Machine-learning estimates, not calculations

film of SnSe₂(0001) [P3̄m1] on TlSbTe₂(0001) [R3̄m] / estimated r2SCAN+rVV10 / work of separation 0.27 J/m²
Cu3Au(111) on TiSi(001) (FeB structure) / estimated r2SCAN+rVV10 (remark: this method has passed no lab check, and failed one on pairs that react) / work of separation 2.83 J/m²
P63/mmc Re(0001) on Cccm SrGa2Te4(010) / estimated r2SCAN+rVV10 (remark: this method failed a lab check: work of separation) / work of separation 0.97 J/m²
film of RbSmS₂(101̄4) [R3̄m] on Mg₃P₂O₈(011) [P2₁/c] / estimated r2SCAN+rVV10 / work of separation 0.44 J/m²
Pm-3m PaIr3(100) on Fm-3m TbAs(100) / estimated r2SCAN+rVV10 / work of separation 3.56 J/m²
film of SmRh(110) [Pm3̄m] on K₂SnCl₆(110) [Fm3̄m] / estimated r2SCAN+rVV10 (remark: this method failed a lab check: work of separation) / work of separation 1.57 J/m²
Fm-3m Ag(110) on Pnma MoO3(100) / estimated r2SCAN+rVV10 (remark: this method failed a lab check: work of separation) / work of separation 0.81 J/m²
I41md NbP(001) on Pmmn CrSBr(001) / estimated r2SCAN+rVV10 (remark: this method failed a lab check: work of separation) / work of separation 0.84 J/m²